Estimated by a model fitted to DFT

diamond cubic Si (space group Fd-3m), interstitial C next to interstitial vanadium (V, which isn't a vacancy) by ML-estimated DFT-HSE06 → association energy (Fermi level in the middle of the gap, isolated defects minus complex) 2.08 eV
monoclinic ZrO2 (space group P21/c), first-neighbour pair formed by the Mn interstitial and a single Sc atom replacing Zr by ML-HSE06 → binding energy associated with Sc_Zr(-1) + Mn_i(+1) → Sc_Zr–Mn_i(0) 0.53 eV
θ-Al2O3 (space group C2/m), nearest-neighbor pair of a Li_i interstitial and an extra, interstitial Cl atom by estimated HSE06 → binding energy (positive if they attract) (Fermi level at mid-gap) 0.33 eV
wurtzite GaN, one Fe atom in an interstitial position in the first coordination shell of the Ti_Ga substitutional defect by ML-HSE06 → binding energy of the complex formed via Ti_Ga(0) + Fe_i(0) → Ti_Ga–Fe_i(0) 0.51 eV
BN (space group F-43m), 1NN complex of the Ta-on-B substitution with Ge on the B sublattice by estimated HSE06 → binding energy (positive if they attract) (Ge_B(+1) + Ta_B(0) → Ge_B–Ta_B(+1)) 0.42 eV
monoclinic HfO2, interstitial C atom and Si on the Hf sublattice on neighbouring sites by ML-predicted HSE06 → binding energy evaluated at mid-gap 2.79 eV
tetragonal SrTiO3 (space group I4/mcm), nearest-neighbour configuration of a single Mg atom replacing Sr and one Si atom in place of a host Ti atom by ML-estimated HSE06 → neutral-state association energy -0.06 eV
litharge-type SnO, P-on-Sn substitution as a nearest neighbour of Lu at a site normally held by Sn by surrogate HSE06 → binding energy for all-neutral constituents 1.07 eV
wurtzite ZnO (space group P63mc), substitutional La on the Zn sublattice paired with a Zn interstitial by estimated HSE06 → stabilization energy of the pair in La_Zn(+1) + Zn_i(+2) + 2 e⁻ → La_Zn–Zn_i(+1) -0.3 eV
crystalline InGaZnO4, with Ga and Zn ordered in rows, complex of Si replacing an O atom and a N_i interstitial by estimated HSE06 → binding energy for all-neutral constituents 1.64 eV
4H-SiC, complex of Mg substituting for Si and Cr at an interstitial site at nearest-neighbour separation by ML-HSE06 → binding energy of the pair in charge state -1 1.79 eV
low quartz (SiO2), nearest-neighbour configuration of the N_O substitutional defect and a single O interstitial by ML-predicted HSE06 → stabilization energy of the pair in N_O(+1) + O_i(+1) → N_O–O_i(+2) 1.85 eV
wurtzite AlN, C on Al's site next to Mg on Al's site by estimated HSE06 → binding energy of the complex formed via C_Al(+1) + Mg_Al(0) → C_Al–Mg_Al(+1) 1.04 eV
zinc-blende CdTe, complex of an interstitial Mn atom and the H interstitial at nearest-neighbour separation by estimated HSE06 → energy lowering upon pairing, H_i(+1) + Mn_i(+1) → H_i–Mn_i(+2) 0.06 eV
cubic GaAs, complex of a single Na interstitial and the Hf_Ga substitutional defect at nearest-neighbour separation by ML-HSE06 → binding energy of the 0 complex 0.01 eV
CuAu-I ordered InGaAs2 (space group P-4m2), nearest-neighbor pair of a Zn_In substitution and Sn at an In site, an ordered alloy by surrogate HSE06 → neutral complex dissociation energy 0.88 eV
β-Ga2O3 (space group C2/m), Si in place of one O atom beside Si on the Ga site by estimated HSE06 → binding energy of the +5 complex -0.8 eV
zinc-blende SiGe (space group F-43m), H substituting for Si paired with a single Cd atom replacing Ge at nearest-neighbour distance, an ordered alloy by ML-HSE06 → binding energy of the neutral pair 1.37 eV
zinc-blende InP, complex of substitutional As on the In sublattice and an O_i interstitial by ML-HSE06 → binding energy of the complex formed via As_In(+2) + O_i(0) → As_In–O_i(+2) 0.29 eV
β-Si3N4 (space group P63/m), aluminum on the silicon site paired with tellurium on the nitrogen site by ML-estimated HSE06 → binding energy of the +3 complex 1.71 eV
HfZrO4 (space group Pc), Ge on the Zr site paired with Mg in place of one Hf atom, an ordered alloy by ML-HSE06 → binding energy for all-neutral constituents 0.79 eV
hexagonal La2O3, substitutional Al on the La sublattice next to interstitial Na by surrogate HSE06 → binding energy (positive if they attract) (Al_La(0) + Na_i(+1) → Al_La–Na_i(+1)) 0.51 eV
Ge-I, Lu on the Ge sublattice immediately neighbouring the H_i defect by ML-predicted HSE06 → binding energy for E_F pinned at the conduction band's bottom 0.32 eV
rhombohedral LaAlO3 (space group R-3c), complex of Sc occupying one Al site and an extra N atom between lattice sites at nearest-neighbour separation by ML-HSE06 → binding energy (positive if they attract) (between neutral defects) 0.27 eV
bulk 2H-MoS2, Te at a S site beside a F atom occupying a S site by surrogate HSE06 → binding energy with pair and constituents neutral 0.25 eV
diamond, Ge on C's site next to Sb on C's site by ML-predicted HSE06 → binding energy (positive if they attract) (Ge_C(0) + Sb_C(+1) → Ge_C–Sb_C(+1)) -2.87 eV
bulk 2H-WS2, nearest-neighbor pair of lithium on the tungsten site and gallium in place of one tungsten atom by ML-estimated HSE06 → stabilization energy of the pair in Ga_W(0) + Li_W(0) → Ga_W–Li_W(0) 1.08 eV
sphalerite ZnSe, Zn_i interstitial beside an oxygen atom occupying a selenium site by ML-HSE06 → binding energy (Fermi level at the valence band's top) 0.37 eV
fluorite CaF2, Cl_F-C_i pair by ML-predicted HSE06 → energy gain upon Cl_F(0) + C_i(0) → Cl_F–C_i(0) 0.57 eV
zinc-blende BAs, Li atom at an interstitial site beside F at an As site by ML-predicted HSE06 → pair binding energy for a Fermi level at the valence band's top -0.36 eV
anatase TiO2 (space group I41/amd), nearest-neighbor pair of substitutional Te on the O sublattice and Mn substituting for Ti by estimated HSE06 → energy released by the reaction Mn_Ti(0) + Te_O(+2) → Mn_Ti–Te_O(+2) 0.47 eV